Surrogate-model predictions

| Compound | Symmetry | System | Functional | Remark | Result |
|---|---|---|---|---|---|
| cubic diamond (carbon) | - | S at a substitutional site neighboring the Li interstitial | ML-HSE06 hybrid DFT | shallow levels aren't counted | transition level above valence band (+2/+1) 1.62 eV |
| polar orthorhombic hafnium dioxide | Pca2$_{1}$, No. 29 | Hf-site Ba neighboring O-site I | ML-predicted HSE06 hybrid DFT | shallow levels aren't counted | transition level above valence band (+4/+3) 0.39 eV |
| B4 zinc(II) oxide | - | O-site Br neighboring Zn-site Mg | estimated HSE06 hybrid DFT | - | binding energy (positive if they attract) (Fermi level at the valence band's top) -0.09 eV |
| sapphire (aluminium oxide) | - | F interstitial neighboring the vanadium interstitial | ML-estimated HSE06 hybrid DFT | - | binding energy (positive if they attract) (F_i(-1) + vanadium_i(+2) → F_i–vanadium_i(+1)) 1.38 eV |
| beta-gallia | C2/m, No. 12 | Ga vacancy defect neighboring an O interstitial | estimated HSE06 hybrid DFT | shallow levels aren't counted | transition level above valence band (+1/0) 1.58 eV |
| hexagonal germanium oxide | - | O-site F neighboring Ge-site Ti | ML-predicted HSE06 hybrid DFT | shallow levels aren't counted | transition level below conduction band (+1/-1) 1.18 eV |
| rhombohedral lanthanum aluminum oxide | - | La-site Ti neighboring the Fe interstitial | estimated HSE06 hybrid DFT | - | binding energy (positive if they attract) (Fermi level at the valence band's top) 0.4 eV |
| zinc blende gallium(III) phosphide | - | Mn interstitial migration, charge state +2 | ML-r2SCAN meta-GGA | - | migration barrier 0.85 eV |